Estimated by a model fitted to DFT

Within ML-HSE06, the (Sn_Mg–V_O) defect complex in MgO is found to have a binding energy (positive if they attract) (Sn_Mg(+2) + v_O(+2) → Sn_Mg–v_O(+4)) of -1.95 eV.
Within ML-HSE06, S on O's site next to Si on Sn's site in rutile SnO2 in P42/mnm is found to have a binding energy (positive if they attract) (between neutral defects) of 0.44 eV.
The (Pt_Ge–Ru_Ge) defect complex in Ge was studied in estimated HSE06, where its binding energy (positive if they attract) (Pt_Ge(-1) + Ru_Ge(+1) → Pt_Ge–Ru_Ge(0)) equals 1.23 eV.
Within ML-HSE06, the (Beᵢ–Beᵢ) defect complex in GaN is found to have a binding energy (positive if they attract) (Fermi level at the conduction band's bottom) of -0.05 eV.
Within ML-HSE06, C on Se's site next to P on Se's site in 2H-WSe2 in P63/mmc is found to have a binding energy (positive if they attract) (C_Se(-2) + P_Se(-1) → C_Se–P_Se(-3)) of -0.38 eV.
Al on Si's site next to interstitial N in diamond cubic Si in Fd-3m was studied in ML-predicted HSE06, where its binding energy (positive if they attract) (Al_Si(-1) + N_i(+1) → Al_Si–N_i(0)) equals 1.15 eV.
Within ML-HSE06, Al on Zr's site next to Cd on Zr's site in HfZrO4 in Pc (an ordered alloy) is found to have a binding energy (positive if they attract) (Al_Zr(-1) + Cd_Zr(-2) → Al_Zr–Cd_Zr(-3)) of -0.02 eV.
Within ML-estimated HSE06, the (Na_In–S_P) defect complex in InP is found to have a binding energy (positive if they attract) (Na_In(-2) + S_P(+1) → Na_In–S_P(-1)) of 1.1 eV.
Within ML-predicted HSE06, the (Mn_Si–V_Si) defect complex in beta-Si₃N₄ is found to have a binding energy (positive if they attract) (between neutral defects) of 1.75 eV.
The (As_Ga–Ba_In) defect complex in CuAu-type In₀.₅Ga₀.₅As (ordered alloy) was studied in ML-predicted HSE06, where its binding energy (positive if they attract) (Fermi level at the valence band's top) equals 0.67 eV.
Within ML-predicted HSE06, the (Mo_In–Na_In) defect complex in cubic In₂O₃ is found to have a binding energy (positive if they attract) (Mo_In(+3) + Na_In(-2) → Mo_In–Na_In(+1)) of 2.59 eV.
P on Al's site next to Y on Al's site in α-Al2O3 in R-3c was studied in surrogate HSE06, where its binding energy (positive if they attract) (P_Al(0) + Y_Al(0) → P_Al–Y_Al(0)) equals 0.47 eV.